Machine-learning estimates.

Calculations on tetragonal Cs<sub>2</sub>ZrI<sub>6</sub> [I4/m, no. 87] with ML-r2SCAN+rVV10 yield an electron effective mass m* of 1.7 m₀.
With ML-r2SCAN+rVV10 with HSE06 band edges, we obtain for β-Mo<sub>2</sub>N(101)/cubic Xe(110) (remark: this method failed a lab check) an E<sub>c</sub> − E<sub>F</sub> at the interface of 2.0 eV.